These calculated values have been blurred a little, so none is exact

- alpha-Al₂O₃, C–vacancy complex (C_O–V_O): approximate HSE06 (remark: C_O–v_O(+4) may not be converged) E_bind (positive means attraction) for C_O (q = +2) + V_O (q = +2) → (C_O–V_O) (q = +4) -0.27 eV
- cubic Y2O3 [Ia-3], Hf on Y's site next to Hf on Y's site: approximate HSE06 E_bind (positive means attraction) for EF at midgap -0.07 eV
- low quartz (SiO₂), F–F complex (F_O–Fᵢ): approximate HSE06 (remark: F_i can rearrange into a lower defect) E_bind (positive means attraction) for EF at the CBM -0.72 eV
- zinc-blende GaP, Cd–vacancy complex (Cd_Ga–V_P): approximate HSE06 (remark: v_P can rearrange into a lower defect) E_bind (positive means attraction) for Cd_Ga (q = -1) + V_P (q = +1) → (Cd_Ga–V_P) (q = 0) 0.95 eV
- diamond (C), Be–O complex (Be_C–O_C): approximate HSE06 E_bind (positive means attraction) for Be_C (q = -1) + O_C (q = +1) → (Be_C–O_C) (q = 0) 5.7 eV
- diamond cubic Si [Fd-3m], Sn on Si's site next to interstitial O: approximate HSE06 E_bind (positive means attraction) for EF at midgap -0.2 eV
- wurtzite GaN [P6₃mc], C–N complex (C_Ga–Nᵢ): approximate HSE06 E_bind (positive means attraction) for C_Ga (q = +1) + Nᵢ (q = +2) → (C_Ga–Nᵢ) (q = +3) 1.66 eV
- rhombohedral perovskite LaAlO₃, vacancy–vacancy complex (V_Al–V_O): approximate HSE06 E_bind (positive means attraction) for V_Al (q = -3) + V_O (q = +1) → (V_Al–V_O) (q = -2) 1.5 eV
- ordered Hf₀.₅Zr₀.₅O₂ [Pc], F–La complex (F_O–La_Zr), an ordered alloy: approximate HSE06 E_bind (positive means attraction) for F_O (q = +1) + La_Zr (q = 0) → (F_O–La_Zr) (q = +1) 0.42 eV
- h-BN [P63/mmc], Al on B's site next to N on B's site: approximate HSE06 (remark: some electrons of Al_B–N_B(-2) may be the host's own; the host may rearrange around Al_B–N_B(-2); some electrons of Al_B(-2) may be the host's own) E_bind (positive means attraction) for Al_B (q = -2) + N_B (q = 0) → (Al_B–N_B) (q = -2) 1.03 eV
- monoclinic HfO₂ [P2₁/c], N–vacancy complex (N_O–V_O): approximate HSE06 E_bind (positive means attraction) for EF at the CBM 0.04 eV
- Si2N2O [Cmc21], B on Si's site next to B on Si's site: approximate HSE06 E_bind (positive means attraction) for B_Si (q = -1) + B_Si (q = -1) → (B_Si–B_Si) (q = -2) -0.7 eV
- diamond-cubic Ge [Fd-3m], Ga on Ge's site next to S on Ge's site: approximate HSE06 E_bind (positive means attraction) for Ga_Ge (q = -1) + S_Ge (q = +2) → (Ga_Ge–S_Ge) (q = +1) 1.12 eV
- cubic InP [F4̄3m], Mg–Mg complex (Mg_In–Mg_In): approximate HSE06 E_bind (positive means attraction) for Mg_In (q = -1) + Mg_In (q = -1) → (Mg_In–Mg_In) (q = -2) -0.34 eV
- zinc-blende CdTe, Cl–Na complex (Cl_Te–Na_Cd): approximate HSE06 E_bind (positive means attraction) for neutral pair from neutral constituents 2.45 eV
- 4H-SiC [P63mc], B on Si's site next to F on C's site: approximate HSE06 E_bind (positive means attraction) for B_Si (q = -1) + F_C (q = +1) → (B_Si–F_C) (q = 0) 1.82 eV